At the ML-r2SCAN level, the dilute limit of Fe doping in Nb shows a heat of solution with respect to the pure elemental solute of 0.38 eV.
According to ML-r2SCAN+D4, ordered Rb$_2$LiDy$_2$VSe$_{1.5}$S$_{4.5}$ [P3m1] (temperature: 300) has a lattice contribution to the thermal conductivity at 300 K (directional average, single isotope per element, r2SCAN + BTE) of 2.18 W m⁻¹ K⁻¹.
At the ML-r2SCAN+rVV10 level, C$_{11}$H$_{19}$NO$_4$ [P1] shows an estimated E$_{gap}$ of 4.95 eV.
At the ML-r2SCAN level, potassium sodium calcium bromide (K$_2$NaCaBr$_5$) [Cmc2$_1$] shows an electronic contribution to the dielectric constant of 2.72.